Ge3Te2S (Pmn21)
functional: ML-r²SCAN
effective mass of electrons: 0.241 m_e

CrBrI (Pmn21)
functional: ML-r²SCAN+U+rVV10
effective mass of electrons: 2.36 m_e

wurtz-stannite Cu2MgSiS4
functional: ML-r²SCAN
effective mass of electrons: 0.31 m_e

SrCuBS3 (P-4m2)
functional: ML-r²SCAN
effective mass of electrons: 0.57 m_e

P11H3 (Cm)
functional: ML-r²SCAN+rVV10
effective mass of electrons: 0.73 m_e

K3Si2Ge3Mo3N15O4 (P-1)
functional: ML-r²SCAN
effective mass of electrons: 5.3 m_e

Mn2ZrF8 (I-4)
functional: ML-r²SCAN+U
effective mass of electrons: 20.3 m_e

Mg13Be3Te4Se9S3 (P-1)
functional: ML-r²SCAN+rVV10
effective mass of electrons: 0.36 m_e

La2O2(CN2) (lanthanum dioxymonocyanamide) (P-3m1)
functional: ML-r²SCAN
effective mass of electrons: 1.62 m_e

Ni3(PO4)2 (nickel phosphate) (R-3m)
functional: ML-r²SCAN+U
effective mass of electrons: 9.3 m_e

Pb3BiMn8O20 (P-1)
functional: ML-r²SCAN+U
effective mass of electrons: 2.24 m_e

BaSrSc4O8 (I-4)
functional: ML-r²SCAN
effective mass of electrons: 1.29 m_e

Y3Hf3Ag7Se3S11 (R3m)
functional: ML-r²SCAN
effective mass of electrons: 0.99 m_e

Al6IrO12 (R-3)
functional: ML-r²SCAN
effective mass of electrons: 8.9 m_e

Ba2PtSe3 (Pnma)
functional: ML-r²SCAN+rVV10
effective mass of electrons: 0.63 m_e

B3NbO7 (C2221)
functional: ML-HSE06 with spin-orbit coupling where it matters, over all directions
effective mass of electrons: 1.56 m_e